Surrogate-model predictions

F-43m GaSb(110) on Pnnm CaCl2(100) | ML-estimated r²SCAN+rVV10 | work of separation (WoS) 0.2 J m⁻²
R-3m Ba3Nb2O8(0001) on P-3m1 Ba5Ta4O15(0001) | ML-estimated r²SCAN+rVV10 | work of separation (WoS) 1.6 J m⁻²
cubic YZn(111)/SiO2(101) (I-42d) stack | ML-estimated r²SCAN+rVV10 (remark: this method failed a lab check: work of separation) | work of separation (WoS) 2.9 J m⁻²
orthorhombic Na2PtO2(001)/t-HfO2(100) stack | ML-estimated r²SCAN+rVV10 | work of separation (WoS) 1.1 J m⁻²
Pnma Pd3B(001) on P21/c Ca3WO6(010) | ML-estimated r²SCAN+rVV10 (remark: this method failed a lab check: work of separation) | work of separation (WoS) 1.8 J m⁻²
CrB-type TaB(111)/tetragonal AgInSe2(101) stack | ML-estimated r²SCAN+rVV10 (remark: this method failed a lab check: work of separation) | work of separation (WoS) 1.9 J m⁻²
R-3m SrSn2As2(0001) on I41/amd CaCrO4(101) | ML-estimated r²SCAN+rVV10 (remark: this method failed a lab check: work of separation) | work of separation (WoS) 0.3 J m⁻²
cubic TiNiSn(110)/rhombohedral double perovskite Ba2BiSbO6(01-12) stack | ML-estimated r²SCAN+rVV10 | work of separation (WoS) 1.4 J m⁻²
P6/mmm LaZn5(10-10) on I4/mcm Co2B(110) | ML-estimated r²SCAN+rVV10 | work of separation (WoS) 3.9 J m⁻²
Fm-3m Au(100) on F-43m NbFeSb(110) | ML-estimated r²SCAN+rVV10 (remark: this method failed a lab check: work of separation) | work of separation (WoS) 2.7 J m⁻²
hexagonal Dy(0001)/cubic NbN(100) stack | ML-estimated r²SCAN+rVV10 | work of separation (WoS) 2.9 J m⁻²
Fd-3m Si(100) on I4/mcm KN3(001) | ML-estimated r²SCAN+rVV10 | work of separation (WoS) 0.9 J m⁻²